formula & symmetry & method & bandgap difference (lowest direct − fundamental, DD-r2SCANH) [eV] \\
\hline
SiAs$_2$ & Pbam & ML-DD-r2SCANH with spin-orbit coupling & 0.10 \\
Ca2MgTeO6 & Fm-3m & ML-DD-r2SCANH with spin-orbit coupling & 0.03 \\